Surrogate-model predictions

We ran estimated DFT-HSE06 on Ge on Sc's site next to N on O's site in cubic Sc2O3 [Ia-3] and found that its binding energy Eb ((Ge_{Sc}–N_{O})[5+] formed from Ge_{Sc}[1+] + N_{O}[4+], positive if bound) is -0.29 eV.
We ran ML-DFT-HSE06 on the Al–I complex (Al_{Ge}–I_{Ge}) in diamond-cubic Ge [Fd-3m] and found that its binding energy Eb (neutral pair from neutral constituents, positive if bound) is 1.66 eV.
We ran ML-predicted DFT-HSE06 on the vacancy–Li complex (V_{S}–Li_{i}) in tungstenite (WS2) [P6_3/mmc] and found that its binding energy Eb ((V_{S}–Li_{i})[1-] formed from V_{S}[1-] + Li_{i}[1+] + e⁻, positive if bound) is 1 eV.
We ran surrogate DFT-HSE06 on the La–O complex (La_{Zr}–O_{i}) in ordered Hf0.5Zr0.5O2 [Pc] (an ordered alloy) and found that its binding energy Eb (neutral pair from neutral constituents, positive if bound) is 0.8 eV.
When the N–Zn complex (N_{i}–Zn_{i}) in zincite (ZnO) is calculated with ML-predicted DFT-HSE06, the binding energy Eb (Fermi energy at the conduction band edge, positive if bound) is 2.08 eV.
We ran surrogate DFT-HSE06 on the Mg–Cu complex (Mg_{In}–Cu_{i}) in bixbyite In2O3 and found that its binding energy Eb (Fermi energy at mid-gap, positive if bound) is 1.36 eV.
We ran ML-predicted DFT-HSE06 on the Ga–Na complex (Ga_{Sb}–Na_{Ga}) in zinc-blende GaSb and found that its binding energy Eb ((Ga_{Sb}–Na_{Ga})[2-] formed from Ga_{Sb}[0] + Na_{Ga}[2-], positive if bound) is 0.52 eV.
We ran ML-DFT-HSE06 on the Ge–Zn complex (Ge_{Ga}–Zn_{Ga}) in CuAu-I ordered In0.5Ga0.5As [P-4m2] (an ordered alloy) and found that its binding energy Eb (neutral pair from neutral constituents, positive if bound) is 0.89 eV.